# Neural-network predictions for possibly hypothetical materials

Calculations on a (33-1)-oriented surface of K<sub>5</sub>Ga<sub>3</sub>Ge<sub>6</sub>SiAs<sub>9</sub> in Cm, #8 with ML-r²SCAN yield a surface energy of 0.4 J/m².
Calculations on the (170) surface of Ag2ScInSn2Se8 in P2221 with ML-r²SCAN yield a surface energy of 0.4 J/m².
With ML-r²SCAN, we obtain for the (132) surface of ScCr2C2 in Cmcm a surface energy of 2.0 J/m².
Calculations on a (001)-oriented surface of Mn<sub>3</sub>Sb<sub>12</sub>Rh<sub>10</sub>F<sub>3</sub> in P-42m, #111 with ML-r²SCAN+rVV10 yield a surface energy of 0.5 J/m².
With ML-r²SCAN, we obtain for a (111)-oriented surface of Pd<sub>3</sub>Cu<sub>8</sub>Zn<sub>4</sub>Li<sub>5</sub> in P4/mmm, #123 a surface energy of 1.2 J/m².
Calculations on a (110)-oriented surface of Sc<sub>5</sub>Ba<sub>2</sub>O<sub>9</sub> in C2/m, #12 with ML-r²SCAN yield a surface energy of 1.0 J/m².
With ML-r²SCAN+rVV10, we obtain for a (100)-oriented surface of C<sub>9</sub>H<sub>12</sub>O<sub>3</sub>S in P2<sub>1</sub>, #4 a surface energy of 0.1 J/m².
Calculations on a (011)-oriented surface of Ti<sub>8</sub>YSiB<sub>6</sub> in Pbca, #61 with ML-r²SCAN yield a surface energy of 2.4 J/m².